Estimated by a model fitted to DFT

According to surrogate r2SCAN+rVV10, the orthorhombic HfSi2 (010)/cubic V3Si (100) interface has an ideal work of separation (W_sep) of 3.78 J m-2.

At the surrogate r2SCAN+rVV10 level, the hcp Er (0001)/SiC (110) (F-43m) interface (remark: this method failed a lab check: work of separation) shows an ideal work of separation (W_sep) of 3.75 J m-2.

According to surrogate r2SCAN+rVV10, the pyrite-type CuS2 (100)/rhombohedral CuFeO2 (01-12) interface (remark: this method failed a lab check: work of separation) has an ideal work of separation (W_sep) of 0.72 J m-2.

According to surrogate r2SCAN+rVV10, P6/mmm AlB2(10-12) on C2/m Ga2O3(100) (remark: this method failed a lab check: work of separation) has an ideal work of separation (W_sep) of 1.14 J m-2.

At the surrogate r2SCAN+rVV10 level, the rhombohedral MoS2 (0001)/orthorhombic BiInO3 (100) interface shows an ideal work of separation (W_sep) of 0.37 J m-2.

According to surrogate r2SCAN+rVV10, CuZn(110) on Al-ended Ta2AlC(0001) (211 MAX structure) (remark: this method has passed no lab check, and failed one on pairs that react) has a separation work of 2.82 J m-2.

According to surrogate r2SCAN+rVV10, the bcc Na (100)/δ-NbN (100) interface has an ideal work of separation (W_sep) of 0.64 J m-2.

At the surrogate r2SCAN+rVV10 level, the cubic ScB12 (100)/orthorhombic Gd3NbO7 (010) interface (remark: this method failed a lab check: work of separation) shows an ideal work of separation (W_sep) of 1.4 J m-2.

According to surrogate r2SCAN+rVV10, P-3m1 HfTe2(0001) on P63/mmc AuSn(0001) has an ideal work of separation (W_sep) of 0.74 J m-2.

According to surrogate r2SCAN+rVV10, P21/c Co2Al9(001) on F-43m LuNiSb(110) (remark: this method failed a lab check: work of separation) has an ideal work of separation (W_sep) of 2.4 J m-2.

At the surrogate r2SCAN+rVV10 level, the bcc W (100)/tetragonal ZnGeP2 (110) interface (remark: this method failed a lab check: work of separation) shows an ideal work of separation (W_sep) of 3.97 J m-2.

According to surrogate r2SCAN+rVV10, the β′-TaRu (101)/orthorhombic W2C (111) interface has an ideal work of separation (W_sep) of 4.55 J m-2.

At the surrogate r2SCAN+rVV10 level, the antifluorite Rh2P (100)/hexagonal Re (0001) interface shows an ideal work of separation (W_sep) of 5.39 J m-2.

At the surrogate r2SCAN+rVV10 level, the A15 Nb3Te (110)/cubic CuCl (110) interface (remark: this method failed a lab check: work of separation) shows an ideal work of separation (W_sep) of 2.6 J m-2.

At the surrogate r2SCAN+rVV10 level, the orthorhombic Zr3AlN (010)/trigonal ZrS2 (0001) interface (remark: this method failed a lab check: work of separation) shows an ideal work of separation (W_sep) of 2.46 J m-2.

At the surrogate r2SCAN+rVV10 level, the cubic LaMg (111)/hexagonal Tc (0001) interface shows an ideal work of separation (W_sep) of 2.94 J m-2.